# Machine-learning estimates for known or invented materials

According to ML-r²SCAN+D3, gallium-tellurium-selenium glass (25 at.% Ga, 22 at.% Te and 53 at.% Se) (remark: a learned potential made the glass) has a formation energy per atom of -0.30 eV per atom. According to ML-r²SCAN+D3, aluminum-germanium-tellurium-sulfur glass (16 at.% Al, 49 at.% Ge, 8 at.% Te and 27 at.% S) (remark: a learned potential made the glass) has a formation energy per atom of -0.37 eV per atom. At the ML-r²SCAN level, amorphous Si45La32Al23 oxide (remark: a learned potential made the glass) shows a formation energy per atom of -3.26 eV per atom. According to ML-r²SCAN+D3, arsenic-antimony-tellurium-selenium glass (32 at.% As, 10 at.% Sb, 52 at.% Te and 6 at.% Se) (remark: a learned potential made the glass) has a formation energy per atom of 0.08 eV per atom. At the ML-r²SCAN+D3 level, arsenic-antimony glass (14 at.% As and 86 at.% Sb) (remark: a learned potential made the glass) shows a formation energy per atom of -0.01 eV per atom. According to ML-r²SCAN, Si₂₁.₃La₁₄.₄Ti₂.₃O₄₈.₃N₁₃.₆ glass (remark: a learned potential made the glass) has a formation energy per atom of -2.83 eV per atom. According to ML-r²SCAN, Si₂₁.₃Ta₈.₂Y₆O₄₉.₇N₁₄.₈ glass (remark: a learned potential made the glass) has a formation energy per atom of -2.57 eV per atom. According to ML-r²SCAN+D3, arsenic-antimony-tellurium glass (21 at.% As, 15 at.% Sb and 64 at.% Te) (remark: a learned potential made the glass) has a formation energy per atom of 0.08 eV per atom. At the ML-r²SCAN level, Sc₁₉Si₁₈.₂O₅₈.₄N₄.₄ glass (remark: a learned potential made the glass) shows a formation energy per atom of -3.14 eV per atom. At the ML-r²SCAN level, amorphous Al51As38Sc11 oxide (remark: a learned potential made the glass) shows a formation energy per atom of -2.73 eV per atom. At the ML-r²SCAN level, Si₁₅.₄Ta₈.₄La₇Al₂.₇O₆₆.₄ glass (remark: a learned potential made the glass) shows a formation energy per atom of -3.13 eV per atom. At the ML-r²SCAN level, amorphous Si62Sc23Al11Sr4 oxide (remark: a learned potential made the glass) shows a formation energy per atom of -3.12 eV per atom. At the ML-r²SCAN level, amorphous Al57As37Y6 oxynitride with 33% N (remark: a learned potential made the glass) shows a formation energy per atom of -2.16 eV per atom. At the ML-r²SCAN level, Si₃₁.₂Y₃.₅O₆₀.₈N₄.₆ glass (remark: a learned potential made the glass) shows a formation energy per atom of -2.83 eV per atom. At the ML-r²SCAN level, Si₂₄Al₁₂.₉O₅₄.₉N₈.₂ glass (remark: a learned potential made the glass) shows a formation energy per atom of -2.68 eV per atom. At the ML-r²SCAN level, Si₂₇.₆Sr₄.₂La₁.₄Ti₁.₇O₆₅ glass (remark: a learned potential made the glass) shows a formation energy per atom of -3.01 eV per atom.